1. Ba3Pb2ZrO9 in P63/mmc: ML-r2SCAN+U (remark: without LO-TO splitting) highest zone-center phonon frequency 745 cm⁻¹
2. cubic Sr27Te23S4 in #216: ML-r2SCAN+rVV10 formation energy -1.9 eV per atom